Machine-learning estimates, not calculations

With ML-predicted r2SCAN+rVV10, we obtain for a W2C (010)/KI (110) stack (remark: this method failed a lab check: work of separation) a work of separation (WoS) of 0.94 J/m².
Calculations on a Pd (111)/Rh2O3 (001) stack with ML-predicted r2SCAN+rVV10 (remark: this method failed a lab check: work of separation) yield a work of separation (WoS) of 2.4 J/m².